Approximate values from a learned model for known or invented materials (not first-principles results).

With ML-r2SCAN with HSE06 band edges, we obtain for the TaGe<sub>2</sub>–InAs(001) interface (remark: this method failed a lab check) an electron barrier of -0.38 eV.